These calculated values have been blurred a little, so none is exact

alpha-quartz SiO2 (space group P3221), F on O's site next to P on Si's site; approximate HSE06; binding energy (positive if they attract) (F_O(-1) + P_Si(-1) → F_O–P_Si(-2)): 0.3 eV
bixbyite Y2O3, diffusion of interstitial Zr, q = +4; approximate HSE06 (remark: r2SCAN's barrier changed by -0.51 eV from the smaller supercell to the larger, so it may not be converged in the cell's size; In r2SCAN a form with the displaced host atom further from the guest, or the host further rearranged, lies up to 0.5 eV below the lowest compact form); migration barrier (in all three dimensions): 0.88 eV
alpha-Al2O3, complex formed by a C atom occupying an O lattice site and a N atom occupying an O lattice site (CO–NO); approximate HSE06; binding energy (positive if they attract) (C_O(-2) + N_O(-1) → C_O–N_O(-3)): -0.03 eV
wurtzite GaN (space group P63mc, No. 186), complex formed by a Be atom occupying a Ga lattice site and a Sc atom occupying a Ga lattice site (BeGa–ScGa); approximate HSE06; binding energy (positive if they attract) (Be_Ga(0) + Sc_Ga(0) → Be_Ga–Sc_Ga(0)): 0.22 eV